A fitted model's guesses for known or invented materials.

ML-r2SCAN+rVV10 gives TiHSeBr in R3m, no. 160 a hole mass of 0.86 m_0.